Li<sub>Sr</sub> in SrCaSe<sub>2</sub> (P4/nmm) was studied in ML-r2SCAN+rVV10 with HSE06 band edges (remark: further charges may be stable), where its (0/-1) defect level above the top of the valence band equals 0.4 eV.